Estimated by a model fitted to DFT

Calculations on F on C's site next to interstitial Be in 4H-SiC (P63mc) with surrogate HSE yield an E_bind (neutral pair from neutral constituents, energy released on pairing) of 2.18 eV.